We used a machine-learned model to estimate what the named method would give for every value below; these are not calculations or measurements. Some random noise has been added.

Note on the first-neighbour pair formed by a single W atom replacing Ge and substitutional Cl on the O site in GeO2 (P42/mnm): pair binding energy (energy of the isolated neutral defects minus that of the neutral pair) with ML-estimated HSE06 is 2.20 eV.
The ML-estimated HSE06 prediction for the binding energy (separated minus paired, all defects neutral) of SiGe, ordered as zinc blende (the real alloy is random) in which an empty Ge lattice site has captured interstitial Al is 4.7 eV.
Within ML-estimated r2SCAN, the relaxed separation work for Bi(0001) deposited over Cl at an areal density of 8.3 nm^-2 on A-type sesquioxide-type La2O3(0001) (remark: not checked against measurements) comes to about 0.65 J/m2.
For the Ir(111)/ilmenite-type ZnTiO3(0001) interface after the addition of an amount of O equivalent to 1/2 ML (remark: this method failed a lab check: a work of adhesion's change between two substrates), the relaxed separation energy per unit area expected from ML-estimated r2SCAN+rVV10 is about 0.4 J/m2.
At the ML-estimated r2SCAN level, the segregation energy (minimum dopant energy over interface sites minus its energy within the semiconductor) for the Te-on-Si substitution where Yb meets Si(110) (remark: an idealized interface) is -2.5 eV.
